Estimated by a model fitted to DFT

Task: estimate the estimated r2SCAN+rVV10 result for a film of Sr(111) on TaN-ended TaN(11−21) (ε-TaN structure) (remark: this method has passed no lab check, and failed one on pairs that react).
Answer: interfacial work of separation 1.96 J/m2

Q: What does estimated r2SCAN+rVV10 give for ScPt3(100) (Pm-3m) deposited on CuS2(100) (Pa-3)?
A: The interfacial work of separation is 2.51 J/m2.